SrNiC2 (Amm2)
functional: ML-DFT (r2SCAN)
electronic permittivity: 11.0

monoclinic cesium titanium iodide CsTiI3 (C2/c, monoclinic)
functional: ML-hybrid DFT (HSE06)
electronic permittivity: 3.77

trigonal NaPF6 (P-31c, trigonal)
functional: ML-hybrid DFT (HSE06)
electronic permittivity: 1.86

rhombohedral calcium iron niobium oxide Ca2FeNbO6 (R3, rhombohedral)
functional: ML-r2SCAN+U and HSE06
electronic permittivity: 4.53

orthorhombic magnesium manganese cadmium selenide Mg3MnCdSe5 (Pmna, orthorhombic)
functional: ML-DFT (r2SCAN)
electronic permittivity by r2SCAN: 5.06

NaH2TaO4·H2O (P21/m)
functional: ML-hybrid DFT (HSE06)
electronic permittivity: 2.71

orthorhombic thallium yttrium copper selenide TlY2CuSe4 (Cmcm, orthorhombic)
functional: ML-DFT (r2SCAN)
electronic permittivity: 7.97

LiSrBO3 (P21/c)
functional: ML-DFT (r2SCAN)
electronic permittivity: 2.84